Predictions of a model fitted to DFT for known or invented materials:

When Ni<sub>2</sub>V<sub>2</sub>O<sub>7</sub> (space group C2/m) is calculated with ML-r2SCAN+U and HSE06, the ε<sub>s</sub> is 15.4.

When TiCsAgSe<sub>3</sub> (space group Cmcm) is calculated with ML-r2SCAN and r2SCAN+rVV10, the ε<sub>s</sub> is 43.3.

We ran ML-DFT (r2SCAN) on Sr<sub>3</sub>Hf<sub>2</sub>TiO<sub>9</sub> (space group P-3m1) and found that its ε<sub>s</sub> is 76.

When Sn2MoO3(TeO3) (space group R3) is calculated with ML-hybrid DFT (HSE06), the ε<sub>s</sub> is 18.9.

When LiAl<sub>4</sub>O<sub>5</sub>(OH)<sub>3</sub> (space group R3m) is calculated with ML-r2SCAN and HSE06, the ε<sub>s</sub> is 9.9.

We ran ML-DFT (r2SCAN) on KBe<sub>2</sub>(BO<sub>3</sub>)F<sub>2</sub> (space group R32) and found that its ε<sub>s</sub> is 4.75.

When LaScS<sub>3</sub> (space group R-3) is calculated with ML-PBEsol+U, the ε<sub>s</sub> is 19.8.

When Ba<sub>6</sub>CdSn(BO<sub>3</sub>)<sub>6</sub> (space group R-3) is calculated with ML-r2SCANh, the ε<sub>s</sub> is 10.9.

We ran ML-DFT (r2SCAN) on F6 In1 Sc1 (space group R-3) and found that its ε<sub>s</sub> is 6.35.

We ran ML-r2SCAN and r2SCAN+rVV10 on Cs2NaYBr6 (space group R-3m) and found that its ε<sub>s</sub> is 7.1.

We ran ML-DFT (r2SCAN) on CaSnO<sub>3</sub> (space group P6<sub>3</sub>/mmc) and found that its ε<sub>s</sub> is 14.3.

We ran ML-r2SCAN+U, with HSE06's ε∞ on KNa<sub>2</sub>MnFe<sub>2</sub>(PO<sub>4</sub>)<sub>3</sub> (space group C2/c) and found that its ε<sub>s</sub> is 10.2.